Estimated by a model fitted to DFT

monoclinic HfO2 [P21/c], F on O's site next to interstitial vanadium (V, which isn't a vacancy)
functional: ML-estimated HSE06 hybrid DFT
E_b (neutral defects, positive = bound): 1.08 eV

zinc-blende SiC, B_C substitution paired with Zn in place of one Si atom
functional: ML-predicted HSE06
stabilization energy of the pair in B_C(+1) + Zn_Si(0) → B_C–Zn_Si(+1): 1.65 eV

α-GaN, Ga at an interstitial site in the first coordination shell of interstitial Ga
functional: ML-estimated HSE06
binding energy, neutral complex from neutral partners: 1.37 eV

silicon, interstitial Na next to interstitial Na
functional: ML-estimated HSE06
binding energy of the 0 complex: -0.03 eV